Learned estimates of DFT results (not calculations).

- BL AgAlP$_2$Se$_6$: ML-r²SCAN+rVV10 (remark: this method failed a lab check) W$_{sep}$ 0.257 J/m²
- BL TaPd$_2$Te$_3$: ML-r²SCAN+rVV10 (remark: this method failed a lab check) W$_{sep}$ 0.367 J/m²
- BL CeS$_2$: ML-r²SCAN+rVV10 (remark: this method failed a lab check) W$_{sep}$ 0.386 J/m²
- BL HfGeTe$_4$: ML-r²SCAN+rVV10 (remark: this method failed a lab check) W$_{sep}$ 0.345 J/m²
- bilayer LaSe3: ML-r²SCAN+rVV10 (remark: this method failed a lab check) W$_{sep}$ 0.343 J/m²
- bilayer InGe: ML-r²SCAN+rVV10 (remark: this method failed a lab check) W$_{sep}$ 0.354 J/m²
- bilayer CuCl(OH): ML-r²SCAN+rVV10 (remark: this method failed a lab check) W$_{sep}$ 0.449 J/m²
- bilayer NbS2Br2: ML-r²SCAN+rVV10 (remark: this method failed a lab check) W$_{sep}$ 0.224 J/m²